Approximate values from a learned model for possibly hypothetical materials (not first-principles results):

We ran ML-r2SCAN with HSE06 band edges on a ScRu contact to Si (110), with Ga segregated at the interface (remark: this method failed a lab check) and found that its electron barrier is 0.45 eV. When Fm-3m CeO2(111) on Fm-3m Mg2Ge(111) is calculated with ML-r2SCAN+rVV10 with HSE06 band edges, the valence offset (film less substrate) is -2.79 eV. When CLaN$_2$O$_2$Y [P3m1] is calculated with ML-HSE06, on the structure from r2SCAN, the electronic permittivity is 3.67. We ran ML-r2SCAN+U on Bi7Cu3BSiO24 [P2/c] and found that its bulk modulus is 128 GPa. When the (10$\bar{1}$) surface plane of Mg$_{15}$Nb$_{32}$O$_{96}$Sn [C2] is calculated with an ML model of the study of adsorption in HSE06+D4 (starting from r2SCAN's structures), the adsorption energy of H by HSE06+D4 is -0.33 eV. When Ge2Tc8Mn6Ru8AlSi7 [Fm-3m] is calculated with ML-r2SCAN meta-GGA, the bulk modulus is 243 GPa. When As$_{11}$Se$_{82}$Te$_7$ glass is calculated with ML-r2SCAN with HSE06's shift (remark: a learned potential made the glass; this method failed a lab check), the estimated Tauc gap is 1.29 eV. We ran ML-HSE06 + spin-orbit coupling on the GaAs$_{1-x}$P$_x$ (x = 0.75)/Si heterojunction on a (110) GaSb substrate (remark: this method failed a lab check) and found that its electron barrier from the first layer into the second is -0.14 eV.